Estimated by a model fitted to DFT

We ran ML-estimated HSE06 on a Sc-on-La substitution paired with the La vacancy in hexagonal La₂O₃ and found that its binding energy (positive if they attract) (Fermi level at the conduction band's bottom) is -0.09 eV.
We ran ML-HSE06 on Se on O's site next to interstitial Li in HfZrO4 (Pc) (an ordered alloy) and found that its binding energy (positive if they attract) (Se_O(+4) + Li_i(+1) → Se_O–Li_i(+5)) is -0.28 eV.